Learned estimates of DFT results for materials that may not exist (not first-principles results)

Formula; Symmetry; Method; Remark; Result
(110) La10YIn22Pd12 surface; P-1, no. 2; ML-r2SCAN; -; work function 3.6 eV
hexagonal Ru (0001) on a pyrochlore Bi2Ru2O7 (111) substrate; -; ML-r2SCAN+rVV10; this method failed a lab check; ideal work of separation 2.6 J/m²
amorphous SiO2/HfO2 gate stack with 10.9×10¹⁴ cations/cm² in its RbO_x dipole layer; -; ML-r2SCAN; "a learned potential made the glass; this method failed a lab check; the HfO2 is largely crystalline"; shift in threshold voltage -2.19 V
BaSrPdO3; C2/m, no. 12; ML-r2SCAN; -; bulk modulus K 101 GPa
(112) Co3FeO8 surface; Immm, no. 71; ML-PBEsol; -; E_surf 1.2 J/m²
AgNi2O4; Cm, no. 8; ML-HSE06; -; predicted Eg 0.3 eV
a-Ag61H39 (at.%, density 2.065 g/cm³); -; ML-r2SCAN+rVV10; a learned potential made the glass; formation energy per atom (E_form) 0.2 eV atom⁻¹
stack of two CuTeBr monolayers; -; ML-r2SCAN+rVV10; this method failed a lab check; W_sep 0.32 J/m²